Calculated results with some random noise added

Calculations on the complex formed by a H interstitial and an Y substitutional on Hf in ferroelectric orthorhombic hafnium oxide with approximate HSE06 yield a (-2/0) defect level below the bottom of the conduction band of 2.05 eV.